# Properties predicted by machine learning for real and hypothetical materials (not calculations)

ML-r²SCAN+rVV10 run on amorphous Sn82Fe10In8 oxide (remark: a learned potential made the glass) finished: energy of formation = -1.8 eV/atom
ML-r²SCAN with HSE06 band edges run on film of RhSn2 on O-terminated diamond(100) (remark: this method failed a lab check) finished: n-type Schottky barrier = 3.2 eV
ML-r²SCAN run on Fe3SiO3(OH)·H2O [No. 14] finished: valence-band hole effective mass = 19 m0
ML-r²SCAN+rVV10 run on Ba2LaNpAs4 [No. 10] finished: electron effective mass m* = 1.9 m0
ML-HSE06 run on SrAuBi [No. 194] finished: predicted VBM–CBM gap = 0.0 eV
ML-r²SCAN run on Hf2CoP [No. 11], neutral Co vacancy defect (VCo), Co-rich finished: formation energy = 1.3 eV
ML-r²SCAN+rVV10 run on non-crystalline Hf-Si-Y-Ti-O (cation ratio Hf:Si:Y:Ti = 50:28:12:10) (remark: a learned potential made the glass) finished: modulus of elasticity in tension = 113 GPa
ML-HSE06+SOC run on InAlAs (In content 75%)/In0.875Al0.125As0.1875P0.8125 heterostructure on a (110) In0.25Ga0.75As substrate (remark: this method failed a lab check) finished: conduction band step from In0.75Al0.25As to In0.875Al0.125As0.1875P0.8125 = 0.2 eV
ML-r²SCAN+rVV10 run on (NH4)2B12H12 [No. 225] finished: elastic shear modulus = 5 GPa
ML-HSE06 run on non-crystalline germanium-silicon-antimony-sulfur (11 at.% Ge, 40 at.% Si, 34 at.% Sb and 15 at.% S) (remark: a learned potential made the glass) finished: predicted bandgap without tail states = 1.5 eV
an ML model of a dielectric-dependent hybrid+SOC run on BiScO3/LaAl0.5Sc0.5O3 heterostructure on a (001) SrTiO3 substrate (remark: this method failed a lab check) finished: conduction band step from BiScO3 to LaAl0.5Sc0.5O3 = 1.8 eV
ML-HSE06 run on KAl2(N3)N2 [No. 36] finished: predicted VBM–CBM gap = 3.3 eV
ML-r²SCAN+rVV10 with HSE06 band edges run on hexagonal YSi2(10-11) deposited on cubic CaO(100) (remark: this method failed a lab check) finished: n-type Schottky barrier = 1.8 eV
ML-r²SCAN run on Bi2O2Se [No. 164] finished: static dielectric constant κ = 110
ML-r²SCAN run on alpha-Cr, tin dissolved at low concentration finished: solution energy referenced to the solute's elemental chemical potential = 1.1 eV
ML-r²SCAN run on V3N5 [No. 63], at 300 K finished: monoisotopic lattice thermal conductivity = 13 W m⁻¹ K⁻¹
ML-r²SCAN, quasi-harmonic to first order run on HfV3B8 [No. 191] finished: r²SCAN orientation-averaged coefficient of linear thermal expansion at room temperature = 6 ×10⁻⁶ K⁻¹
ML-r²SCAN run on NiZnO2 [P3m1], (11-20) surface finished: E_vac − E_VBM = 5.2 eV
ML-r²SCAN+rVV10 run on ordered KSr0.5Ca0.5LaBr6 [No. 160] finished: ΔHf = -2.2 eV/atom
ML-HSE06 run on YCo(BO3)2 [No. 163] finished: predicted VBM–CBM gap = 4.3 eV
ML-r²SCAN run on Fe9Pd3N2 [No. 164] finished: ΔHf = -0.1 eV/atom
ML-r²SCAN run on ordered Na0.5Li1.5S [No. 164] finished: ΔHf = -1.4 eV/atom
ML-r²SCAN+rVV10 run on non-crystalline Ge-Nb-Si-O (cation ratio Ge:Nb:Si = 44:40:16) (remark: a learned potential made the glass) finished: modulus of elasticity in tension = 53 GPa
ML-r²SCAN run on ScTi on amorphous Al2O3 with 2 O/nm² between them (remark: a learned potential made the glass; this method failed a lab check) finished: effective gate work function φm,eff = 3.4 eV
ML-r²SCAN+rVV10 with HSE06 band edges run on 1L-GaS contacted by Mo(111) (remark: this method failed a lab check) finished: n-type Schottky barrier = 1.0 eV
ML-PBEsol run on GdHf5SbN5 [No. 186] finished: bulk resistivity at room temperature = 44 μΩ-cm
ML-RPBE run on KInP2 [P21], (011) surface finished: RPBE adsorption energy of H = 0.1 eV
ML-r²SCAN run on Y2Nb5Rh [No. 55] finished: predicted VBM–CBM gap = 0.0 eV
ML-r²SCAN with HSE06 band edges run on Ta6Ti3Nb2ReO28 [No. 146], F at the O position (FO) (remark: further charges may be stable) finished: (+/0) defect level above the top of the valence band = 2.0 eV
ML-r²SCAN run on Ca12TmHgRh9 [No. 15] (remark: 4f levels left out) finished: predicted VBM–CBM gap = 0.0 eV
ML-r²SCAN+rVV10 run on BaCaZnSbAs [No. 36], at 300 K finished: monoisotopic lattice thermal conductivity = 1.8 W m⁻¹ K⁻¹
ML-r²SCAN+rVV10 run on AgCd2AlS4(102) [No. 121] finished: E_vac − E_VBM = 6.1 eV